According to ML-DFT (r2SCAN), monoclinic ZrLa<sub>5</sub> (space group C2/m, no. 12) has a single-crystal elastic constant C66 of 17.1 GPa. According to ML-DFT (r2SCAN), Te3AuGa3Ge2 (space group P-62m) has an imaginary part of the interband dielectric function at 3 eV of 17.6. At the ML-DFT (r2SCAN) level, monoclinic ZrHf<sub>3</sub>C<sub>4</sub>O<sub>12</sub> (space group P2<sub>1</sub>/c, no. 14) shows an estimated direct band gap with SOC of 3.22 eV. According to ML-r2SCAN + SOC, triclinic C<sub>16</sub>H<sub>19</sub>N<sub>2</sub>Sb (space group P-1, no. 2) has a valence-band spin-splitting energy of 0.00 meV.